Estimates for ideal, clean interfaces

Fm-3m Rh(110) on Pnma NiGe(001); surrogate r2SCAN+rVV10; work of separation 3.99 J/m²
AlN(11-20) on a VFeSb(100) substrate; surrogate r2SCAN+rVV10; work of separation 1.53 J/m²
P6/mmm YGa2(0001) on Pnma BaCu2Se2(100); surrogate r2SCAN+rVV10 (remark: this method failed a lab check: work of separation); work of separation 2.67 J/m²
TiB2(0001) on a ZrTe2(0001) substrate; surrogate r2SCAN+rVV10; work of separation 2.1 J/m²